A fitted model's guesses for materials that may not exist (not calculations).

Q: What does ML-r²SCAN give for the (010) surface of Ca2YSbO6 in P21/c (from the bulk band edges)?
A: The ionisation energy is 6.70 eV.

Q: What does ML-r2SCAN+rVV10 give for the (101̄1) face of TaBi₁₂As₆S₁₁ in R3m, No. 160?
A: The E_vac − EF is 4.27 eV.

Task: estimate the ML-HSE result for an Y self-interstitial in Y₅Bi₃O₁₂ in Im3̄m, No. 229 (remark: further charges may be stable).
Answer: (0/+) charge transition level above the VBM 2.57 eV

Task: estimate the ML-r2SCAN with HSE06 band edges result for substitutional N on the O site in Sb₄O₄(SO₄)(OH)₂ in Pca2₁, No. 29 (remark: further charges may be stable).
Answer: (-/0) charge transition level above the VBM 0.91 eV